Surrogate-model predictions

| Crystal | Symmetry | System | Method | Remark | Result |
|---|---|---|---|---|---|
| beta-Ga2O3 | C2/m | one Mo atom in place of a host Ga atom and one F atom in place of a host O atom on neighbouring sites | ML-HSE06 | shallow levels aren't counted | transition level for +4/+3 relative to the VBM 0.96 eV |
| α-Al2O3 | R-3c | Sn on the Al sublattice and an interstitial Mn atom side by side | ML-HSE06 | shallow levels aren't counted | -1/-2 level, VBM-referenced 7.53 eV |
| wurtzite AlN | - | Mn on the Al site next to O substituting for N | ML-predicted HSE06 | - | binding energy (positive if they attract) (Mn_Al(+1) + O_N(+1) → Mn_Al–O_N(+2)) -0.46 eV |
| zinc-blende GaAs | F-43m | Si at a Ga site paired with interstitial Fe | estimated HSE06 | - | E_B (neutral) 0.08 eV |
| diamond cubic Si | Fd-3m | As_Si-Na_i complex | surrogate HSE06 | - | neutral binding energy 0.09 eV |
| monoclinic ZrO2 | - | In_Zr-N_O pair | ML-HSE06 | shallow levels aren't counted | +4/+3 level relative to the VBM 1.01 eV |
| HfO2 | Pca21 | O vacancy paired with a Cu interstitial | ML-predicted HSE06 | - | charge-conserving binding energy for v_O(-2) + Cu_i(-1) → v_O–Cu_i(-3) 1.44 eV |
| zircon-type HfSiO4 | - | Ti atom occupying a Hf site next to a Fe atom at an interstitial site | ML-estimated HSE06 | - | charge-conserving binding energy for Ti_Hf(0) + Fe_i(+1) → Ti_Hf–Fe_i(+1) 0.75 eV |
| rutile TiO2 | - | Lu at a site normally held by Ti and the P-on-Ti substitution on neighbouring sites | ML-predicted HSE06 | shallow levels aren't counted | +2/+1 level, VBM-referenced 0.39 eV |
| wurtzite GaN | - | Mn substituting for Ga paired with Se in place of one N atom | ML-HSE06 | - | complex binding energy with E_F at the valence band's top -0.41 eV |
| zinc-blende InP | - | Cl at a site normally held by P and the As_In substitutional defect side by side | surrogate HSE06 | - | binding energy in the neutral charge state 1.26 eV |
| rutile GeO2 | - | P on O's site next to Ti on Ge's site | ML-predicted HSE06 | shallow levels aren't counted | charge transition level (0/-1) below the conduction band minimum 1.52 eV |
| 4H-SiC | - | 1NN complex of the Cl_C substitutional defect with O at a site normally held by C | ML-predicted HSE06 | - | binding energy (positive if they attract) (Cl_C(0) + O_C(0) → Cl_C–O_C(0)) 1.25 eV |
| alpha-quartz SiO2 | P3221 | nearest-neighbour pair of a single Cd atom replacing Si and Zr occupying one Si site | ML-HSE06 | - | complex binding energy, Cd_Si(-2) + Zr_Si(0) → Cd_Si–Zr_Si(-2) -0.03 eV |
| wurtzite ZnO | - | Cu atom occupying a Zn site paired with Ti substituting for Zn | ML-predicted HSE06 | - | binding energy associated with Cu_Zn(0) + Ti_Zn(+1) → Cu_Zn–Ti_Zn(+1) 0.6 eV |
| HfZrO4 | Pc | arsenic substituting for zirconium next to a potassium atom at an interstitial site, an ordered alloy | estimated HSE06 | - | equilibrium binding energy at mid-gap 0.34 eV |